Surrogate-model predictions for possibly hypothetical materials:

ML-r²SCAN+rVV10 run on tetragonal TaO2(110) grown on orthorhombic RuAs2(010) (remark: this method failed a lab check) finished: ideal work of separation (W_sep) = 1.07 J/m^2
ML-r²SCAN+rVV10 run on α-Ge3N4(10-10) grown on tetragonal CuGaSe2(101) (remark: this method failed a lab check) finished: ideal work of separation (W_sep) = 1.25 J/m^2
ML-r²SCAN+rVV10 run on hexagonal Ho(10-10) grown on δ-NbN(100) (remark: this method failed a lab check) finished: ideal work of separation (W_sep) = 2.69 J/m^2
ML-r²SCAN+rVV10 run on hexagonal NbAu2(11-20) grown on cubic SiGe(110) (remark: this method failed a lab check) finished: ideal work of separation (W_sep) = 2.83 J/m^2